| Formula | Space group | Theory | Static dielectric constant |
|---|---|---|---|
| monoclinic CuAl3O5 | P21/c, #14 | ML-DFT-r2SCAN | 9.7 |
| monoclinic CeVF6 | C2/m, #12 | ML-r²SCAN+U and HSE06 | 8.2 |
| rhombohedral PrGeO | R-3m, #166 | ML-r²SCAN+rVV10 and HSE06 | 18.1 |
| orthorhombic CaZnF4 | Pnc2, #30 | ML-DFT-r2SCAN | 8.2 |
| orthorhombic SnTi3O8 | Immm, #71 | ML-DFT-r2SCAN | 120 |
| monoclinic Sr6CdTi2O12 | C2/m, #12 | ML-r²SCAN+U and HSE06 | 27.3 |
| monoclinic BiSb3Te6 | Pm, #6 | ML-DFT-r2SCAN | 115 |
| TeOCl2 | Immm | ML-r²SCAN+rVV10 and HSE06 | 33.5 |
| monoclinic LuY15O24 | C2, #5 | ML-r²SCANh | 12.5 |
| K2MnV2O7 | P-421m | ML-r²SCAN+U and HSE06 | 7.0 |
| MnTl4NiCl10 | Fm-3m | ML-r²SCAN+U+rVV10 and HSE06 | 15.1 |
| orthorhombic MgBeS2 | Pmm2, #25 | ML-DFT-r2SCAN | 7.2 |